* Ac4SiSe3 (#65): ML-r²SCAN+rVV10 ρ 7.58 g/cm^3
* TiCo3Ga2 intermetallic (#123): ML-DFT (r2SCAN) 633 nm reflectance 49.4 %
* Sr2YNi2AlO7 (#3): ML-hybrid DFT (HSE06) electronic polarizability 19.3 Å³ per formula unit
* ruthenium aluminum carbide (Ru3AlC4) (#71): ML-DFT (r2SCAN) 650 nm reflectance 46.0 %